Surrogate-model predictions

tetragonal HfSiS(001) deposited on orthorhombic W2C(111) was studied in estimated r2SCAN+rVV10, where its W_sep equals 2.02 J/m2. trigonal Ta2C(0001) deposited on tetragonal CdSiAs2(110) was studied in estimated r2SCAN+rVV10 (remark: this method failed a lab check: work of separation), where its W_sep equals 3 J/m2. tetragonal Ir3Si(101) deposited on orthorhombic PbO(100) was studied in estimated r2SCAN+rVV10 (remark: this method failed a lab check: work of separation), where its W_sep equals 1.08 J/m2. Within estimated r2SCAN+rVV10, the Ce(001)–SiO2(100) (rutile structure) interface (remark: this method failed a lab check: a work of adhesion's change between two substrates) is found to have a W_sep of 1.13 J/m2. P-421m BaS3(101) on I4/mmm Th2N2Te(101) was studied in estimated r2SCAN+rVV10, where its W_sep equals 0.78 J/m2. the Sn(100)–SiC(10−10) (4H structure) interface was studied in estimated r2SCAN+rVV10 (remark: this method failed its lab check), where its W_sep equals 2.17 J/m2. hexagonal Nb2GaC(0001) deposited on bcc Li(111) was studied in estimated r2SCAN+rVV10, where its W_sep equals 2.11 J/m2. Within estimated r2SCAN+rVV10, rhombohedral Bi2Se3(0001) deposited on orthorhombic SnS(100) is found to have a W_sep of 0.3 J/m2. Within estimated r2SCAN+rVV10, tetragonal CrO2(100) deposited on tetragonal TiAl(110) is found to have a W_sep of 3.61 J/m2. tetragonal TiGa3(001) deposited on orthorhombic Cu3Sn(001) was studied in estimated r2SCAN+rVV10, where its W_sep equals 2.34 J/m2. R-3c Ni3C(01-12) on I41/amd Sn(110) was studied in estimated r2SCAN+rVV10, where its W_sep equals 3.09 J/m2. Within estimated r2SCAN+rVV10, monoclinic LaNbO4(110) deposited on wurtz-stannite Cu2CdSiS4(010) is found to have a W_sep of 0.61 J/m2. orthorhombic Ag2SO4(011) deposited on α-Ge3N4(10-10) was studied in estimated r2SCAN+rVV10, where its W_sep equals 1.75 J/m2. Within estimated r2SCAN+rVV10, the Sr(001)–MoO2(−101) (tugarinovite type) interface (remark: this method has passed no lab check, and failed one on pairs that react) is found to have a W_sep of 2.18 J/m2. Pm-3m YPd3(111) on I4/mcm CuAl2(110) was studied in estimated r2SCAN+rVV10, where its W_sep equals 3.22 J/m2. Pnnm PtGe2(110) on Fddd TiSi2(001) was studied in estimated r2SCAN+rVV10, where its W_sep equals 2.09 J/m2. Within estimated r2SCAN+rVV10, δ-NbN(100) deposited on cubic PbSe(110) (remark: this method failed a lab check: work of separation) is found to have a W_sep of 1.06 J/m2. P63/mmc Nb2AlC(0001) on Pm-3m PbTiO3(100) was studied in estimated r2SCAN+rVV10 (remark: this method failed a lab check: work of separation), where its W_sep equals 3.27 J/m2. hexagonal Hf5Si3(10-10) deposited on C15 PrMg2(111) was studied in estimated r2SCAN+rVV10, where its W_sep equals 2.48 J/m2. hexagonal MnAs(10-10) deposited on orthorhombic SiS2(100) was studied in estimated r2SCAN+rVV10 (remark: this method failed a lab check: work of separation), where its W_sep equals 0.19 J/m2. MAX-phase Ti2AlN(10-10) deposited on orthorhombic RuB2(001) was studied in estimated r2SCAN+rVV10, where its W_sep equals 3.52 J/m2. rhombohedral Bi3Se4(0001) deposited on orthorhombic PtSi(100) was studied in estimated r2SCAN+rVV10, where its W_sep equals 1.03 J/m2. monoclinic As2Se3(010) deposited on rhombohedral BaSiF6(11-20) was studied in estimated r2SCAN+rVV10, where its W_sep equals 0.24 J/m2. cubic BaZrO3(100) deposited on tetragonal InGaP2(100) [zincblende (110)] was studied in estimated r2SCAN+rVV10, where its W_sep equals 0.77 J/m2. Within estimated r2SCAN+rVV10, CsCl-type NdZn(110) deposited on trigonal Ag2F(10-10) is found to have a W_sep of 2.85 J/m2. Within estimated r2SCAN+rVV10, rhombohedral Sb(0001) deposited on trigonal Pr2O3(0001) (remark: this method failed a lab check: work of separation) is found to have a W_sep of 0.49 J/m2. Within estimated r2SCAN+rVV10, P3121 IrGe4(10-11) on Cmcm TaB(010) is found to have a W_sep of 4.01 J/m2. tetragonal Hf2Si(211) deposited on hexagonal Ru(10-11) was studied in estimated r2SCAN+rVV10, where its W_sep equals 5.26 J/m2. hexagonal LaCu2(10-11) deposited on D0a TaNi3(010) was studied in estimated r2SCAN+rVV10, where its W_sep equals 3.47 J/m2. Within estimated r2SCAN+rVV10, tetragonal FePt(001) deposited on rhombohedral Bi3Se4(0001) is found to have a W_sep of 2.57 J/m2. Within estimated r2SCAN+rVV10, rutile RuO2(101) deposited on β′-NbRu(111) is found to have a W_sep of 4.03 J/m2. the In(101)–TiSi2(001) (C54 structure) interface was studied in estimated r2SCAN+rVV10 (remark: this method has passed no lab check, and failed one on pairs that react), where its W_sep equals 1.67 J/m2.